According to ML-r²SCAN+rVV10 with HSE06 band edges, P63/mmc BN(0001) covered by P63/mcm Hf5Si3(10-10) (remark: this method failed a lab check) has an electron barrier of 1.71 eV.

At the ML-r²SCAN+rVV10 with HSE06 band edges level, P-4m2 AlGaAs2(001) [zincblende (100)] covered by Pm-3m HoHg(110) (remark: this method failed a lab check; 4f levels left out) shows an electron barrier of 0.85 eV.

According to ML-r²SCAN+rVV10 with HSE06 band edges, P63/mmc WB2(10-12) on Fm-3m MnS(100) (remark: this method failed a lab check) has an electron barrier of 1.69 eV.

According to ML-r²SCAN+rVV10 with HSE06 band edges, F-43m CuI(110) covered by Im-3m Nb(111) (remark: this method failed a lab check) has an electron barrier of 1.39 eV.

According to ML-r²SCAN+rVV10 with HSE06 band edges, F-43m AlSb(110) covered by Pm-3m YMg(100), coincidence cell 2 (remark: this method failed a lab check) has an electron barrier of 0.87 eV.

According to ML-r²SCAN+rVV10 with HSE06 band edges, P-6m2 WN(10-10) on Fm-3m BaF2(111) (remark: this method failed a lab check) has an electron barrier of 3.36 eV.

According to ML-r²SCAN+rVV10 with HSE06 band edges, P63/mmc Ti2AlN(0001) on Fm-3m Na2S(110) (remark: this method failed a lab check) has an electron barrier of 0.01 eV.

At the ML-r²SCAN+rVV10 with HSE06 band edges level, R-3c LaAlO3(0001) covered by Cmcm ZrSi(001), coincidence cell 3 (remark: this method failed a lab check) shows an electron barrier of 0.90 eV.

At the ML-r²SCAN+rVV10 with HSE06 band edges level, Fm-3m BaF2(111) covered by P-3m1 PdTe2(0001) (remark: this method failed a lab check) shows an electron barrier of 4.49 eV.

According to ML-r²SCAN+rVV10 with HSE06 band edges, Pnma NiGe(101) on Cmc21 Al4CO4(110) (remark: this method failed a lab check) has an electron barrier of 2.64 eV.

At the ML-r²SCAN+rVV10 with HSE06 band edges level, P63/mmc Hf(10-10) on Fm-3m SrS(100), fit 2 (remark: this method failed a lab check) shows an electron barrier of 0.26 eV.

At the ML-r²SCAN+rVV10 with HSE06 band edges level, P63/mmc ScAl3C3(0001) covered by Fm-3m Co(111) (remark: this method failed a lab check) shows an electron barrier of 0.84 eV.

According to ML-r²SCAN+rVV10 with HSE06 band edges, P63/mmc Tl(10-10) on P4mm BaTiO3(100) (remark: this method failed a lab check) has an electron barrier of 0.08 eV.

According to ML-r²SCAN+rVV10 with HSE06 band edges, Pbcn MgNb2O6(100) covered by Fm-3m VH2(111) (remark: this method failed a lab check) has an electron barrier of 2.16 eV.

According to ML-r²SCAN+rVV10 with HSE06 band edges, P3121 BeF2(10-11) covered by Fm-3m VN(100) (remark: this method failed a lab check) has an electron barrier of 3.26 eV.

At the ML-r²SCAN+rVV10 with HSE06 band edges level, P4/mmm TlAlF4(001) covered by R-3m PtCoO2(11-20) (remark: this method failed a lab check) shows an electron barrier of 2.21 eV.